Output of a DFT surrogate for known or invented materials:

When Ti15Lu16GeO56 (space group R-3m, rhombohedral) is calculated with ML-r²SCAN, the estimated band-gap energy is 3.14 eV.
When Cs4Sb4S3O4 (space group Pnna, orthorhombic) is calculated with ML-r2SCAN+rVV10, the estimated band-gap energy is 2.22 eV.
When CaZr12Sc3Ti4Ga8Ir24 (space group Pm) is calculated with ML-r²SCAN, the estimated band-gap energy is 0.00 eV.
We ran ML-r²SCAN on PdBi3 (space group Ccce, orthorhombic) and found that its estimated band-gap energy is 0.00 eV.